Estimates for ideal, clean interfaces

* Fm-3m Rb2Se(110) on I4mm Pb2ZrTiO6(100) [perovskite (110)]: estimated r²SCAN+rVV10 work per unit area to separate the interface into two free surfaces 0.9 J/m²
* NbB$_{2}$(0001) (P6/mmm) grown on BeTe(111)B (F$\bar{4}$3m): estimated r²SCAN+rVV10 (remark: this method failed a lab check: work of separation) work per unit area to separate the interface into two free surfaces 2.2 J/m²
* SiTe$_{2}$(0001) (P$\bar{3}$m1) grown on Ca$_{3}$GeO(110) (Imma): estimated r²SCAN+rVV10 (remark: this method failed a lab check: work of separation) work per unit area to separate the interface into two free surfaces 1.4 J/m²
* Ta$_{5}$Si$_{3}$(101) (I4/mcm) grown on BaAg$_{5}$(11$\bar{2}$1) (P6/mmm): estimated r²SCAN+rVV10 work per unit area to separate the interface into two free surfaces 2.6 J/m²
* La$_{2}$O$_{3}$(0001) (P$\bar{3}$m1) grown on PbTe(100) (Fm$\bar{3}$m): estimated r²SCAN+rVV10 work per unit area to separate the interface into two free surfaces 0.5 J/m²
* Ho(0001) (P6$_{3}$/mmc) grown on YSi$_{2}$(10$\bar{1}$0) (P6/mmm): estimated r²SCAN+rVV10 work per unit area to separate the interface into two free surfaces 2.8 J/m²
* Fm-3m NiSi2(110) on Fd-3m LaRh2(110): estimated r²SCAN+rVV10 work per unit area to separate the interface into two free surfaces 3.3 J/m²
* P4/mmm PdHg(110) on R-3m Bi(01-12): estimated r²SCAN+rVV10 work per unit area to separate the interface into two free surfaces 1.2 J/m²
* YAg(100) (Pm$\bar{3}$m) grown on AgBr(100) (Fm$\bar{3}$m): estimated r²SCAN+rVV10 (remark: this method failed a lab check: work of separation) work per unit area to separate the interface into two free surfaces 2.1 J/m²
* Fm-3m SrTe(100) on Pnma BaCl2(100): estimated r²SCAN+rVV10 work per unit area to separate the interface into two free surfaces 0.6 J/m²
* Fm-3m SrO(100) on C2/c YNbO4(010): estimated r²SCAN+rVV10 work per unit area to separate the interface into two free surfaces 0.7 J/m²
* Sc$_{5}$Ge$_{3}$(0001) (P6$_{3}$/mcm) grown on Al$_{2}$O$_{3}$(0001) (R$\bar{3}$c): estimated r²SCAN+rVV10 (remark: this method failed a lab check: work of separation) work per unit area to separate the interface into two free surfaces 2.4 J/m²